## Li2Si2AgGe4Mo3O18 (C2/c)
ML-r²SCAN+U results
gap slope with pressure: 13 meV/GPa

## TaCuAsO6 (R3)
ML-DFT-r2SCAN results
gap slope with pressure: -7 meV/GPa

## monoclinic LaY3In4O12 (Pm)
ML-DFT-r2SCAN results
gap slope with pressure: 43 meV/GPa

## C14H12CdN8S2 (P-1)
ML-r²SCAN+rVV10 results
gap slope with pressure: -39 meV/GPa

## orthorhombic HfTiSiO6 (P2_12_12)
ML-DFT-r2SCAN results
gap slope with pressure: 12 meV/GPa

## orthorhombic Ga2SbAs3 (Cmc2_1)
ML-r²SCAN+rVV10 results
gap slope with pressure: 8 meV/GPa

## triclinic CuHf15O32 (P1)
ML-DFT-r2SCAN results
gap slope with pressure: -2 meV/GPa

## NaAlO2 (Fd-3m)
ML-DFT-r2SCAN results
gap slope with pressure: 56 meV/GPa

## monoclinic BeBr3 (C2/c)
ML-r²SCAN+U results
gap slope with pressure: -112 meV/GPa

## cubic Mg3N2
ML-DFT-r2SCAN results
gap slope with pressure: 39 meV/GPa

## monoclinic Cd(HSeO4)2 (P2_1/c)
ML-DFT-r2SCAN results
gap slope with pressure: 40 meV/GPa

## orthorhombic Rb2NiP2 (Immm)
ML-r²SCAN+rVV10 results
gap slope with pressure: -29 meV/GPa

## triclinic TlC6OF5 (P-1)
ML-r²SCAN+rVV10 results
gap slope with pressure: -58 meV/GPa

## CoNb2(As2O7)3 (P21/c)
ML-r²SCAN+U results
gap slope with pressure: -13 meV/GPa

## orthorhombic Ba3P4 (Fdd2)
ML-r²SCAN+rVV10 results
gap slope with pressure: -27 meV/GPa

## Ni3O2F2 (Pmma)
ML-r²SCAN+U results
gap slope with pressure: 2 meV/GPa